These calculated values have been blurred a little, so none is exact

[approximate DFT-HSE06] rutile (TiO2), complex formed by an O monovacancy and Mg substituting for Ti (VO–MgTi) (remark: sensitive to the host's soft mode; the host may rearrange around Mg_Ti–v_O(+2)): pairing energy (positive if bound) for (Mg_Ti-V_O)²⁺ from Mg_Ti⁰ + V_O²⁺ = 1.16 eV
[approximate DFT-HSE06] alpha-quartz GeO2 [P3_121], complex formed by an O monovacancy and Al substituting for Ge (VO–AlGe) (remark: a lower state of Al_Ge–v_O(+2) may be missing): pairing energy (positive if bound) for (Al_Ge-V_O)²⁺ from Al_Ge⁰ + V_O²⁺ = 0.79 eV
[approximate DFT-HSE06] wurtzite GaN [P6_3mc], complex formed by Mg substituting for Ga and Li substituting for Ga (MgGa–LiGa): pairing energy (positive if bound) for n-type limit, E_F = E_c = -0.92 eV
[approximate DFT-HSE06] cubic diamond (C), complex formed by a substitutional O impurity and a substitutional Be impurity (OC–BeC): (2−/−) level relative to the valence band maximum = 4.37 eV
[approximate DFT-HSE06] monoclinic ZrO2 [P2_1/c], complex formed by Y substituting for Zr and Mg substituting for Zr (YZr–MgZr): pairing energy (positive if bound) for neutral pair from neutral constituents = 1.17 eV
[approximate DFT-HSE06] monoclinic HfO2, complex formed by Mg substituting for Hf and Mg substituting for Hf (MgHf–MgHf) (remark: the host may rearrange around Mg_Hf–Mg_Hf(0); the host may rearrange around Mg_Hf–Mg_Hf(-1)): (−/0) level relative to the valence band maximum = 1.37 eV
[approximate DFT-r2SCAN] 4H-SiC, Mn hopping between interstitial positions, q=+2, unpaired electrons: 5: migration energy barrier E_m parallel to the (0 0 1) plane = 2.51 eV
[approximate DFT-HSE06] bulk 2H-WS2, Br hopping between interstitial positions, q=-1 (remark: r2SCAN's barrier changed by -0.40 eV from the smaller supercell to the larger, so it may not be converged in the cell's size): migration energy barrier E_m parallel to the (0 0 1) plane = 1.71 eV
[approximate DFT-HSE06] wurtzite ZnO [P6_3mc], complex formed by a Zn monovacancy and Mg substituting for Zn (VZn–MgZn): pairing energy (positive if bound) for (Mg_Zn-V_Zn)⁰ from Mg_Zn⁰ + V_Zn⁰ = -0.27 eV
[approximate DFT-HSE06] CuAu-I ordered InGaAs2 [P-4m2], Be on Ga's site next to Te on As's site, an ordered alloy: pairing energy (positive if bound) for (Be_Ga-Te_As)⁰ from Be_Ga⁻ + Te_As⁺ = 0.56 eV
[approximate DFT-HSE06] α-quartz SiO2 [P3_221], complex formed by a F interstitial and B substituting for Si (F_i–B_Si) (remark: B_Si–F_i(-2) is lower with its parts further apart; B_Si–F_i can rearrange into a lower defect; F_i can rearrange into a lower defect): pairing energy (positive if bound) for (B_Si-F_i)²⁻ from B_Si⁻ + F_i⁻ = -1.25 eV
[approximate DFT-HSE06] HfZrO4 [Pc], C on O's site next to Y on Zr's site, an ordered alloy (remark: C_O–Y_Zr(+5) has rearranged away from the named sites; C_O–Y_Zr(+5) may not be converged; the host may rearrange around C_O(+6); C_O(+6) may not be converged): pairing energy (positive if bound) for (C_O-Y_Zr)⁵⁺ from C_O⁶⁺ + Y_Zr⁻ = 0.96 eV
[approximate DFT-r2SCAN] zincblende AlAs, vacancy-mediated Sc diffusion on the Al sublattice, q=-3: ΔE_m for 3D migration = 1.59 eV
[approximate DFT-HSE06] θ-Al2O3 [C2/m], Si on Al's site next to a vacancy of Al (remark: the host may rearrange around Si_Al–v_Al(0); the host may rearrange around Si_Al–v_Al(-1)): (−/0) level relative to the valence band maximum = 1.46 eV
[approximate DFT-HSE06] orthorhombic Si2N2O, C hopping between interstitial positions, q=-2: ΔE_m ([0 0 1] direction) = 2.37 eV
[approximate DFT-HSE06] zircon-type HfSiO4, complex formed by an O monovacancy and N substituting for O (VO–NO): pairing energy (positive if bound) for (N_O-V_O)²⁺ from N_O⁰ + V_O²⁺ = 0.68 eV